Machine-learning estimates, not calculations

{"formula": "LaMg(110)/ThRh3(110) interface", "xc": "ML-estimated r2SCAN+rVV10", "work of separation [J/m²]": 4.06}
{"formula": "SbI3(0001)/Sr3Ti2O7(001) interface", "xc": "ML-estimated r2SCAN+rVV10", "work of separation [J/m²]": 0.35}
{"formula": "V3S(110)/LiO(10-12) interface", "xc": "ML-estimated r2SCAN+rVV10", "remark": "this method failed a lab check: work of separation", "work of separation [J/m²]": 6.27}
{"formula": "BAs(110)/PbSe(100) interface", "xc": "ML-estimated r2SCAN+rVV10", "work of separation [J/m²]": 0.39}
{"formula": "Ca(100)/Ni3Sn4(100) interface", "xc": "ML-estimated r2SCAN+rVV10", "work of separation [J/m²]": 2.27}
{"formula": "Pt2Si3(0001)/BaF2(111) interface", "xc": "ML-estimated r2SCAN+rVV10", "remark": "this method failed a lab check: work of separation", "work of separation [J/m²]": 0.73}
{"formula": "P63/mmc Ru(10-11) on F-43m YPtSb(110)", "xc": "ML-estimated r2SCAN+rVV10", "remark": "this method failed a lab check: work of separation", "work of separation [J/m²]": 3.05}
{"formula": "ThP(100)/Ta4N5(100) interface", "xc": "ML-estimated r2SCAN+rVV10", "work of separation [J/m²]": 1.95}
{"formula": "PtSn(10-10)/CoF2(100) interface", "xc": "ML-estimated r2SCAN+rVV10", "remark": "this method failed a lab check: work of separation", "work of separation [J/m²]": 0.59}
{"formula": "BaSi2O5(100)/LiO(10-10) interface", "xc": "ML-estimated r2SCAN+rVV10", "work of separation [J/m²]": 0.78}
{"formula": "W2B(001)/RhTe(10-10) interface", "xc": "ML-estimated r2SCAN+rVV10", "work of separation [J/m²]": 3.62}
{"formula": "Pd(100)/Mg(0001) interface", "xc": "ML-estimated r2SCAN+rVV10", "work of separation [J/m²]": 3.9}
{"formula": "ZrS(001)/δ-NbN(100) interface", "xc": "ML-estimated r2SCAN+rVV10", "work of separation [J/m²]": 1}
{"formula": "Tc(10-11)/Pt2B(0001) interface", "xc": "ML-estimated r2SCAN+rVV10", "work of separation [J/m²]": 4.66}
{"formula": "Ti5Si3(10−10) (Mn5Si3 type)/K(110) interface", "xc": "ML-estimated r2SCAN+rVV10", "remark": "this method has passed no lab check, and failed one on pairs that react", "work of separation [J/m²]": 1.13}
{"formula": "VB(010)/TmAu(110) interface", "xc": "ML-estimated r2SCAN+rVV10", "work of separation [J/m²]": 3.38}
{"formula": "InTe(110)/PtSi(100) interface", "xc": "ML-estimated r2SCAN+rVV10", "work of separation [J/m²]": 1.41}
{"formula": "I41/amd TbVO4(100) on R-3m Tl2O(0001)", "xc": "ML-estimated r2SCAN+rVV10", "work of separation [J/m²]": 0.44}
{"formula": "Ti2C(111)/Ti2N(110) interface", "xc": "ML-estimated r2SCAN+rVV10", "work of separation [J/m²]": 4.21}
{"formula": "Ta(110)/LaZn5(0001) interface", "xc": "ML-estimated r2SCAN+rVV10", "work of separation [J/m²]": 3.72}
{"formula": "Pm-3n Nb3Te(100) on Pnna GeAsSe(001)", "xc": "ML-estimated r2SCAN+rVV10", "remark": "this method failed a lab check: work of separation", "work of separation [J/m²]": 2.35}
{"formula": "Ru2Si(100)/TiSi(001) interface", "xc": "ML-estimated r2SCAN+rVV10", "work of separation [J/m²]": 4.52}
{"formula": "KMgF3(110)/BaSnO3(110) interface", "xc": "ML-estimated r2SCAN+rVV10", "work of separation [J/m²]": 2.25}
{"formula": "Cmcm TiSi2(001) on Fm-3m NaCl(100)", "xc": "ML-estimated r2SCAN+rVV10", "remark": "this method failed a lab check: work of separation", "work of separation [J/m²]": 0.27}
{"formula": "HfIr3(100)/RuB2(110) interface", "xc": "ML-estimated r2SCAN+rVV10", "work of separation [J/m²]": 5.07}
{"formula": "CuMnAs(100)/TiW(100) [bcc (100)] interface", "xc": "ML-estimated r2SCAN+rVV10", "work of separation [J/m²]": 3.26}
{"formula": "P63/mmc Cr2AlC(0001) on Fm-3m VH2(111)", "xc": "ML-estimated r2SCAN+rVV10", "work of separation [J/m²]": 4.46}
{"formula": "Y-terminated YB2(0001) (aluminium diboride type)/Re(0001) interface", "xc": "ML-estimated r2SCAN+rVV10", "remark": "this method has passed no lab check, and failed one on pairs that react", "work of separation [J/m²]": 3.38}
{"formula": "ThSe(100)/LaS(100) interface", "xc": "ML-estimated r2SCAN+rVV10", "work of separation [J/m²]": 1.43}
{"formula": "TaN(10-10) [P-6m2]/BPO4(100) interface", "xc": "ML-estimated r2SCAN+rVV10", "remark": "this method failed a lab check: work of separation", "work of separation [J/m²]": 0.38}
{"formula": "NbP(101)/Tl(10-10) interface", "xc": "ML-estimated r2SCAN+rVV10", "work of separation [J/m²]": 1.48}
{"formula": "TaO2(110)/HfSi2(010) interface", "xc": "ML-estimated r2SCAN+rVV10", "work of separation [J/m²]": 2.27}